{"formula": "orthorhombic Ga8Zn3Sr3", "sg": "Immm, orthorhombic", "xc": "ML-DFT (r2SCAN)", "plasma energy [eV]": 4.06}
{"formula": "Al5Sn3H24C9N4F9", "sg": "Pm", "xc": "ML-hybrid DFT (HSE06)", "predicted band gap [eV]": 4.29}
{"formula": "CdSnP2 (110) with a ScPtSb (110) overlayer, lattice match 2", "xc": "ML-r²SCAN+rVV10 with HSE06 band edges", "valence band offset E_v(ScPtSb) − E_v(CdSnP2) [eV]": 1.14}
{"formula": "amorphous Al63Ge28Bi9 oxide", "xc": "ML-r²SCAN with HSE06's shift", "remark": "a learned potential made the glass; this method failed a lab check", "predicted Tauc gap energy E_T [eV]": 4.70}
{"formula": "orthorhombic AlLi3P2", "sg": "Cmce, orthorhombic", "xc": "ML-r²SCAN+rVV10", "formation enthalpy [eV atom⁻¹]": -0.84}
{"formula": "tetragonal AlBiCaO4", "sg": "I4mm, tetragonal", "case": "(110) slab", "xc": "ML-RPBE", "E_ads(H) from RPBE [eV]": 0.15}
{"formula": "Hg0.5Zn0.5S0.0625Se0.9375/CdS heterojunction on a (001) InP substrate", "xc": "ML-HSE06 + spin-orbit coupling", "remark": "this method failed a lab check", "valence band offset E_v(Hg0.5Zn0.5S0.0625Se0.9375) − E_v(CdS) [eV]": 0.78}
{"formula": "Tm (0001)/rhombohedral MoS2 (0001) interface", "xc": "ML-r²SCAN+rVV10 with HSE06 band edges", "remark": "this method failed a lab check; 4f levels left out", "n-type Schottky barrier height [eV]": 0.55}
{"formula": "film of ZrZn2 on Ge (100)", "xc": "ML-DFT (r2SCAN)", "interfacial energy [J/m²]": 0.23}
{"formula": "InP/In0.5Al0.5As0.8125P0.1875 heterojunction on a (001) GaSb substrate", "xc": "ML-HSE06 + spin-orbit coupling", "remark": "this method failed a lab check", "valence band offset E_v(InP) − E_v(In0.5Al0.5As0.8125P0.1875) [eV]": -0.12}
{"formula": "BaSnO3/Ba0.5Ca0.5SnO3 heterojunction on a (001) PbHfO3 substrate", "xc": "an ML model of a dielectric-dependent hybrid + spin-orbit coupling", "remark": "this method failed a lab check", "conduction band offset E_c(Ba0.5Ca0.5SnO3) − E_c(BaSnO3) [eV]": 0.41}
{"formula": "trigonal CdCrO4 (cadmium(II) chromate)", "sg": "P-3, trigonal", "xc": "ML-DFT (r2SCAN)", "electron band mass [mₑ]": 4.9}